Calculated results with some random noise added

At the approximate r2SCAN level, interstitial B, q = +3 in HfO2 (monoclinic) shows a migration enthalpy (along [0 0 1]) of 0.92 eV.